Estimated by a model fitted to DFT

With estimated r²SCAN+rVV10, we obtain for Pnma Sb2S3(101) on Immm LiC(101) a work of separation W_sep of 0.37 J/m². Calculations on tetragonal Zr₉S₂(101)/rhombohedral KTbS₂(101̄4) with estimated r²SCAN+rVV10 (remark: this method failed a lab check: work of separation) yield a work of separation W_sep of 1.76 J/m². With estimated r²SCAN+rVV10, we obtain for I4/mmm TiAl3(001) on Cmc21 Sr2Nb2O7(010) (remark: this method failed a lab check: work of separation) a work of separation W_sep of 1.6 J/m². With estimated r²SCAN+rVV10, we obtain for rhombohedral NaHoS₂(101̄1)/rhombohedral GeTe(112̄0) a work of separation W_sep of 0.53 J/m². With estimated r²SCAN+rVV10, we obtain for orthorhombic Zr₂Se(100)/hexagonal Be(101̄0) a work of separation W_sep of 2.15 J/m². Calculations on bcc Cr(100)/cubic SiC₂N₄(100) with estimated r²SCAN+rVV10 (remark: this method failed a lab check: work of separation) yield a work of separation W_sep of 2.11 J/m². Calculations on orthorhombic BiF₃(101)/α-Mg₃Sb₂(101̄1) with estimated r²SCAN+rVV10 yield a work of separation W_sep of 0.97 J/m². With estimated r²SCAN+rVV10, we obtain for Fd-3m CoAl2O4(110) on F-43m BeTe(110) a work of separation W_sep of 1.62 J/m². Calculations on Fm-3m GdSb(100) on P4/mbm Mo3B2(201) with estimated r²SCAN+rVV10 yield a work of separation W_sep of 2.6 J/m². Calculations on the interface between CuZn(110) and ZrO₂(100) (polar orthorhombic hafnia type) with estimated r²SCAN+rVV10 (remark: this method failed a lab check: a work of adhesion's change between two substrates) yield a work of separation W_sep of 0.96 J/m². Calculations on cubic Laves phase PrPt₂(111)/tetragonal CuAu(101) with estimated r²SCAN+rVV10 yield a work of separation W_sep of 2.77 J/m². With estimated r²SCAN+rVV10, we obtain for cubic PtSn₂(111)/orthorhombic CoAsS(100) (remark: this method failed a lab check: work of separation) a work of separation W_sep of 1.1 J/m². With estimated r²SCAN+rVV10, we obtain for D03 LaMg₃(100)/cubic RhSi(100) a work of separation W_sep of 2.5 J/m². With estimated r²SCAN+rVV10, we obtain for Pm-3m TbMg(100) on Pm-3m NiAl(110) a work of separation W_sep of 2.6 J/m². With estimated r²SCAN+rVV10, we obtain for Pm-3m Cu3Au(111) on P63/mmc Ti2AlC(0001) a work of separation W_sep of 4.11 J/m². With estimated r²SCAN+rVV10, we obtain for P6/mmm SrAg5(11-21) on Pnna SnWO4(010) (remark: this method failed a lab check: work of separation) a work of separation W_sep of 1.27 J/m². Calculations on fcc Ag(100)/cubic KZnF₃(110) with estimated r²SCAN+rVV10 (remark: this method failed a lab check: work of separation) yield a work of separation W_sep of 0.51 J/m². Calculations on rhombohedral GeTe(112̄0)/orthorhombic InS(101) with estimated r²SCAN+rVV10 yield a work of separation W_sep of 0.44 J/m². With estimated r²SCAN+rVV10, we obtain for orthorhombic Zr₃AlN(001)/NaTl-type LiGa(111) a work of separation W_sep of 2.01 J/m². With estimated r²SCAN+rVV10, we obtain for Pm-3m TiIr3(111) on R-3m TlBiTe2(0001) (remark: this method failed a lab check: work of separation) a work of separation W_sep of 0.88 J/m². Calculations on rhombohedral Pt₂Te₃(0001)/bcc V(100) with estimated r²SCAN+rVV10 yield a work of separation W_sep of 2.09 J/m². With estimated r²SCAN+rVV10, we obtain for trigonal ThCu₂P₂(0001)/rhombohedral KDyS₂(0001) a work of separation W_sep of 0.38 J/m². Calculations on hexagonal ZnO(0001)B/orthorhombic SrZnO₂(001) with estimated r²SCAN+rVV10 yield a work of separation W_sep of 1.81 J/m². Calculations on the interface between Ti(0001) and rock salt-type TiN(110) with estimated r²SCAN+rVV10 (remark: this method has passed no lab check, and failed one on pairs that react) yield a work of separation W_sep of 4.6 J/m². With estimated r²SCAN+rVV10, we obtain for cubic OsSi(100)/hexagonal BaNiO₃(112̄0) a work of separation W_sep of 2.66 J/m². With estimated r²SCAN+rVV10, we obtain for I4/mmm Mn2Au(110) on F-43m CdS(111)A (remark: this method failed a lab check: work of separation) a work of separation W_sep of 1.21 J/m². Calculations on I4/mmm TiGa3(112) on Pm-3m CsBr(110) with estimated r²SCAN+rVV10 (remark: this method failed a lab check: work of separation) yield a work of separation W_sep of 0.32 J/m². With estimated r²SCAN+rVV10, we obtain for I41/amd Sn(100) on R-3m GeSb2Te4(0001) (remark: this method failed a lab check: work of separation) a work of separation W_sep of 0.39 J/m². With estimated r²SCAN+rVV10, we obtain for tetragonal NbP(001)/cubic Fe₄N(100) a work of separation W_sep of 4.47 J/m². Calculations on cubic TiN(100)/monoclinic In₂Ge₂O₇(010) with estimated r²SCAN+rVV10 (remark: this method failed a lab check: work of separation) yield a work of separation W_sep of 1.38 J/m². Calculations on orthorhombic FeB(210)/WC-type MoP(101̄1) with estimated r²SCAN+rVV10 yield a work of separation W_sep of 3.35 J/m². With estimated r²SCAN+rVV10, we obtain for P-6m2 TaN(10-10) on C2/m HgCdO2(010) (remark: this method failed a lab check: work of separation) a work of separation W_sep of 1.08 J/m².